ML estimates for possibly hypothetical materials (not simulated directly).

[ML-hybrid DFT (HSE06)] SbI3 (R-3), interstitial H (remark: further charges may be stable): trap level E_t − E_v (+/0) = 1.4 eV
[ML-hybrid DFT (HSE06)] Co2O4Zn (Pnma), Zn_i (remark: further charges may be stable): trap level E_t − E_v (+/0) = 2.9 eV
[ML-r2SCAN with HSE06 band edges] Ca3SeS2 (Immm), interstitial Se (remark: further charges may be stable): trap level E_t − E_v (+/0) = 0.4 eV
[ML-hybrid DFT (HSE06)] In4As3P (P-43m), In vacancy (remark: further charges may be stable): trap level E_t − E_v (+/0) = 0.7 eV
[ML-hybrid DFT (HSE06)] Sb2Te3 (C2/m), Fe_Sb (remark: further charges may be stable): trap level E_t − E_v (+/0) = 0.0 eV
[ML-r2SCAN+rVV10 with HSE06 band edges] SbSe3Y (P21/m), F_Se (remark: further charges may be stable): trap level E_t − E_v (+/0) = 0.9 eV
[ML-hybrid DFT (HSE06)] Cu2CdSnSe3S (Cm), F on S's site (remark: further charges may be stable): trap level E_t − E_v (+/0) = 0.7 eV
[ML-r2SCAN with HSE06 band edges] HfMg2O4 (C2/m), S_O (remark: further charges may be stable): trap level E_t − E_v (+/0) = 1.2 eV
[ML-r2SCAN with HSE06 band edges] Mg3P2 (Ia-3), Al_Mg (remark: further charges may be stable): trap level E_t − E_v (+/0) = 2.2 eV
[ML-hybrid DFT (HSE06)] ordered KBSe0.5S1.5 (C2), N_Se (remark: further charges may be stable): trap level E_t − E_v (+/0) = 0.3 eV
[ML-hybrid DFT (HSE06)] Mg3WO6 (R-3), F on O's site (remark: further charges may be stable): trap level E_t − E_v (+/0) = 3.9 eV
[ML-hybrid DFT (HSE06)] dashkovaite (C2H6MgO6), Sb_O (remark: further charges may be stable): trap level E_t − E_v (+/0) = 3.2 eV
[ML-hybrid DFT (HSE06)] ordered Mg0.5Zn0.5O (R-3m), Cl_O (remark: further charges may be stable): trap level E_t − E_v (+/0) = 4.5 eV
[ML-r2SCAN with HSE06 band edges] As2O14Sb2ThZr (Pa-3), As_Zr (remark: further charges may be stable): trap level E_t − E_v (+/0) = 2.8 eV
[ML-hybrid DFT (HSE06)] Cu6TaNbSe8 (F-43m), Ni on Nb's site (remark: further charges may be stable): trap level E_t − E_v (+/0) = 0.1 eV
[ML-hybrid DFT (HSE06)] Ba2GeSe2Te2 (P21/m), V_Te (remark: further charges may be stable): trap level E_t − E_v (+/0) = 0.2 eV